Task: estimate the ML-HSE06 result for Mo$_{3}$Ga$_{3}$Ge$_{2}$As (C2).
Answer: estimated E$_{gap}$ 0.00 eV

Task: estimate the ML-r2SCAN with HSE06 band edges result for the NbZn$_{3}$/ZnSe(001) interface (remark: this method failed a lab check).
Answer: electron injection barrier 1.13 eV

Task: estimate the ML-r2SCAN result for monoclinic K₃ErF₆ (P2₁/c, no. 14).
Answer: hole effective mass m$_{h}$* 26.0 m_e

Task: estimate the ML-r2SCAN+D3 result for amorphous Ga7Si11Se37Te45 (remark: a learned potential made the glass).
Answer: ΔE$_{form}$ -0.13 eV/atom

Q: What does ML-r2SCAN give for the TaPt$_{2}$/Si(001) interface, with P segregated at the interface?
A: The energy per unit interface area is 0.34 J m⁻².

Task: estimate the ML-r2SCAN+U result for CsYbCoO$_{3}$ (Cmcm) (T/K = 300).
Answer: lattice thermal conductivity κ$_{pure}$ of isotopically pure material 3.7 W/m·K

Q: What does ML-r2SCAN+rVV10 with HSE06 band edges give for HfTe$_{2}$/single-layer SnO (remark: this method failed a lab check)?
A: The electron injection barrier is 2.63 eV.

Task: estimate the ML-r2SCAN with HSE06 band edges result for a Pr substitutional on Ba (Pr$_{\mathrm{Ba}}$) in BaSi$_{3}$O$_{4}$ (P-62c) (remark: further charges may be stable; 4f levels left out).
Answer: (+/0) defect level above the top of the valence band 2.06 eV

Task: estimate the ML-r2SCAN result for amorphous In55Ni32Si13 oxide (remark: a learned potential made the glass).
Answer: zero-frequency dielectric constant 13.6

Task: estimate the ML-r2SCAN result for the (11-20) surface of Y2RuAl3 (P63/mmc).
Answer: vacuum work function 3.74 eV

Task: estimate the ML-r2SCAN and r2SCAN+rVV10 result for CsRb$_{3}$Ca$_{6}$Pb$_{2}$F$_{20}$ (Pc).
Answer: high-frequency relative permittivity 2.35

Task: estimate the ML-r2SCAN+U result for Cu$_{2}$SePt$_{2}$O$_{6}$ (C2/m).
Answer: m$_{e}$* 1.09 m_e